Learned estimates of DFT results.

ML-r2SCAN with hybrid band edges gives GaN with an a-Al0.9Nd0.1O0.91N0.39 overlayer (remark: a learned potential made the glass; this method failed a lab check; 4f levels left out) an electron barrier of 1.90 eV.